Surrogate-model predictions for materials that may not exist (not first-principles results)

With ML-r2SCAN+rVV10, we obtain for MnSn₅O₆ (manganese tin oxide) [C2/m, no. 12] a mh of 1.04 m0.